* S9 Sc4 Tm2 [P-3c1]: ML-r²SCAN+rVV10 electron effective mass m* 1.73 m0
* InP3O9 [Cc]: ML-HSE06 with spin-orbit coupling where it matters, over all directions electron effective mass m* 0.55 m0